Surrogate-model predictions

Formula; Theory; Remark; Result
Pt3Sn(111) on Ni2Si(101) (Co2Si structure); ML-r2SCAN+rVV10; this method has passed no lab check, and failed one on pairs that react; ideal work of separation (W_sep) 3.36 J m⁻²
P-3m1 ZrS2(0001) on F-43m ZnS(111)B; ML-r2SCAN+rVV10; -; separation work 0.31 J m⁻²
rhombohedral NaInS2(10-11)/rhombohedral TlErS2(0001) interface; ML-r2SCAN+rVV10; -; separation work 0.43 J m⁻²
tetragonal Ba2HfS4(001)/sillenite Bi12SiO20(100) interface; ML-r2SCAN+rVV10; -; separation work 0.7 J m⁻²
Pnnm CuSe2(010) on P-3m1 Tm2O2S(01-11); ML-r2SCAN+rVV10; this method failed a lab check: work of separation; separation work 0.46 J m⁻²
cubic LaCd(111)/hexagonal TaS2(0001) interface; ML-r2SCAN+rVV10; -; separation work 2.21 J m⁻²
hcp Er(10-10)/cubic YZn(111) interface; ML-r2SCAN+rVV10; -; separation work 2.5 J m⁻²
rhombohedral LaAlO3(10-14)/cubic PbS(100) interface; ML-r2SCAN+rVV10; -; separation work 0.76 J m⁻²